Machine-learning estimates, not calculations

Within estimated r2SCAN+rVV10, the ZnO(10−10) (wurtzite type)–Mg(0001) interface (remark: this method failed a lab check: a work of adhesion's change between two substrates) is found to have a work of separation of 1.35 J/m². Within estimated r2SCAN+rVV10, Pt3Ge(112) on Pt(111) is found to have a work of separation of 3.27 J/m². Within estimated r2SCAN+rVV10, AgAuF4(100) on BeTe(100) is found to have a work of separation of 2 J/m². Within estimated r2SCAN+rVV10, BaSiO3(001) on Cs2HgO2(001) is found to have a work of separation of 0.48 J/m². Mg3NF3(100) on SnO(001) was studied in estimated r2SCAN+rVV10, where its work of separation equals 0.32 J/m². Fm-3m Ni(100) on P-3m1 AgScSe2(10-12) was studied in estimated r2SCAN+rVV10 (remark: this method failed a lab check: work of separation), where its work of separation equals 2.06 J/m². R-3m Cs2O(0001) on P63/mmc Sc2O2S(0001) was studied in estimated r2SCAN+rVV10, where its work of separation equals 0.4 J/m². Ni3Sn4(001) on Zr2InN(0001) was studied in estimated r2SCAN+rVV10, where its work of separation equals 3.8 J/m². Within estimated r2SCAN+rVV10, P63/mmc Er(10-10) on I4/mmm ZrH2(112) is found to have a work of separation of 2.33 J/m². ZrSi2(010) on TmTl(110) was studied in estimated r2SCAN+rVV10, where its work of separation equals 2.57 J/m². the Li2CO3(001) (zabuyelite type)–Sr(001) interface was studied in estimated r2SCAN+rVV10 (remark: this method failed a lab check: a work of adhesion's change between two substrates), where its work of separation equals 0.58 J/m². Within estimated r2SCAN+rVV10, Ir(111) on MgAu(100) is found to have a work of separation of 3.6 J/m². Within estimated r2SCAN+rVV10, NbTe4(110) on Tl2PtCl6(110) (remark: this method failed a lab check: work of separation) is found to have a work of separation of 0.44 J/m². Within estimated r2SCAN+rVV10, IrO2(110) on TbHg(110) is found to have a work of separation of 4.29 J/m². Within estimated r2SCAN+rVV10, Ti2InN(0001) on Hf3Al3C5(0001) is found to have a work of separation of 3.57 J/m². Within estimated r2SCAN+rVV10, Fm-3m YB12(100) on Fm-3m Xe(111) (remark: this method failed a lab check: work of separation) is found to have a work of separation of 0.22 J/m². Within estimated r2SCAN+rVV10, Cu(111) on AuZn(100) is found to have a work of separation of 2.99 J/m². TiSi2(111) [Fddd] on AlNbO4(20-1) was studied in estimated r2SCAN+rVV10 (remark: this method failed a lab check: work of separation), where its work of separation equals 0.55 J/m². Within estimated r2SCAN+rVV10, ZrRu(100) on ScGe2(021) is found to have a work of separation of 4.03 J/m². LaS(100) on CaO(100) was studied in estimated r2SCAN+rVV10 (remark: this method failed a lab check: work of separation), where its work of separation equals 0.6 J/m². P6/mmm LaGa2(10-11) on Pm-3m FeRh(110) was studied in estimated r2SCAN+rVV10, where its work of separation equals 2.67 J/m². Within estimated r2SCAN+rVV10, Fm-3m InTe(111) on Pm-3m ScPd3(111) is found to have a work of separation of 2.01 J/m². P63/mmc Ru(10-11) on Pbam Ru5Si3(010) was studied in estimated r2SCAN+rVV10, where its work of separation equals 4.87 J/m². MgB2(10-10) on Mg2Si(110) was studied in estimated r2SCAN+rVV10 (remark: this method failed a lab check: work of separation), where its work of separation equals 2.66 J/m². Within estimated r2SCAN+rVV10, Co2AlSi2(11-20) on YBO3(100) (remark: this method failed a lab check: work of separation) is found to have a work of separation of 1.26 J/m². Within estimated r2SCAN+rVV10, InTe(111) on hexagonal C(0001) is found to have a work of separation of 0.33 J/m². Y2BiO2(101) on TiGa3(112) was studied in estimated r2SCAN+rVV10, where its work of separation equals 1.32 J/m². Within estimated r2SCAN+rVV10, MoP2(111) on Co2AlSi2(01-11) is found to have a work of separation of 2.57 J/m². Within estimated r2SCAN+rVV10, LiTl(110) on Bi2MgO6(110) (remark: this method failed a lab check: work of separation) is found to have a work of separation of 3.64 J/m². Within estimated r2SCAN+rVV10, Li3N(11-20) on Cu2MgSiS4(010) is found to have a work of separation of 1.57 J/m². NaInSe2(11-20) on t-ZrO2(101) was studied in estimated r2SCAN+rVV10, where its work of separation equals 0.71 J/m². Within estimated r2SCAN+rVV10, Ti2AlN(0001) on VIr3(111) is found to have a work of separation of 5.82 J/m².